These calculated values have been blurred a little, so none is exact

At the approximate HSE06 level, mobile interstitial Cl, q = -1 in bulk 2H-WS2 (remark: r2SCAN's barrier changed by -0.32 eV from the smaller supercell to the larger, so it may not be converged in the cell's size) shows an activation energy for migration (within the (0 0 1) plane) of 1.27 eV.
According to approximate HSE06, Ga interstitial with charge +1 in Al2O3 (C2/m) (θ-phase) has a migration barrier (along [0 1 0]) of 0.17 eV.